# Learned estimates of DFT results for known or invented materials (not calculations)

When the (101) surface of SnZn (P4/mmm) is calculated with ML-RPBE, the N adsorption energy (RPBE) is 1.3 eV.
When the (010) surface of Ba6Au (Pnma) is calculated with ML-RPBE, the energy of adsorption of OH (GGA-RPBE) is -2.1 eV.
We ran an ML model of the study of adsorption in HSE06 (starting from r2SCAN's structures) on the (111) Mn₃Pt₁₂Ag surface (P4/mmm, No. 123) and found that its hybrid-DFT (HSE06) adsorption energy for *S is -1.8 eV.
We ran ML-RPBE on the (11-20) Fe₃Rh₄In surface (R-3m, No. 166) and found that its energy of adsorption of CH₃ (GGA-RPBE) is 0.8 eV.
We ran ML-BEEF-vdW, on RPBE's structures on the (10-12) NiS surface (P6₃/m, No. 176) and found that its BEEF-vdW adsorption energy of COOH is -0.3 eV.
We ran ML-BEEF-vdW, on RPBE's structures on the (001) Ba₄Nb₃Si surface (Pmm2, No. 25) and found that its O adsorption energy (BEEF-vdW) is -2.1 eV.
When the (011) CuSc₂Te₄ surface (Pmm2, No. 25) is calculated with ML-r2SCAN meta-GGA, the E_ads(H) from r2SCAN is 0.1 eV.
We ran ML-RPBE on the (010) surface of Ti3AsN (Cmcm) and found that its O adsorption energy (RPBE) is -2.7 eV.
We ran ML-RPBE on the (10-10) Hf₅Sn₃ surface (P6₃/mcm, No. 193) and found that its H adsorption energy (RPBE) is -1.0 eV.
When the (010) Ce₃Sn₅ surface (Cmcm, No. 63) is calculated with ML-RPBE, the Cl adsorption energy (RPBE) is -1.9 eV.
When the (001) surface of Ti2ZnSi3 (Amm2) is calculated with ML-RPBE, the Cl adsorption energy (RPBE) is -0.9 eV.
When the (100) Mg₆Pd surface (P-1, No. 2) is calculated with an ML model of the study of adsorption in HSE06 (starting from r2SCAN's structures), the hybrid-DFT (HSE06) adsorption energy for *Cl is -2.1 eV.
We ran an ML model of the study of adsorption in HSE06 (starting from r2SCAN's structures) on the (100) surface of Ni2SnO4 (Fd-3m) and found that its CO adsorption energy (HSE06) is -0.5 eV.
We ran ML-r2SCAN meta-GGA on the (11-21) UMnCu₈Sn surface (P-62m, No. 189) and found that its *OH adsorption energy ΔE from r2SCAN is -1.6 eV.
We ran ML-r2SCAN meta-GGA on the (001) NaLuPt₆Ag₂B₂ surface (Amm2, No. 38) and found that its E_ads(S) from r2SCAN is -1.3 eV.
We ran ML-RPBE on the (010) Sr₂Mg₅Zr₃Ti₁₂Cu₁₂ surface (Immm, No. 71) and found that its energy of adsorption of CO (GGA-RPBE) is -2.0 eV.